Estimates for ideal, clean interfaces

Within ML-predicted r²SCAN+rVV10, Pnma HfSi(110) on P-4m2 HgCdTe2(112) [zincblende (110)] (remark: this method failed a lab check: work of separation) is found to have an ideal work of separation (W_sep) of 1.2 J/m^2. Within ML-predicted r²SCAN+rVV10, the P-62m Pd2Ge (10-10)/P-3m1 BaMg2Sb2 (0001) interface (remark: this method failed a lab check: work of separation) is found to have an ideal work of separation (W_sep) of 1.6 J/m^2.